ML-DFT-r2SCAN predicts that the a-HfSiO4–largely disordered LaZr interface (remark: a learned potential made the glass; this method failed a lab check) has an EWF of 3.7 eV.
ML-r2SCAN+rVV10 gives orthorhombic HgZnSe2 in Pnma, orthorhombic (T/K = 300) a lattice thermal conductivity without isotope scattering of 0.8 W/mK.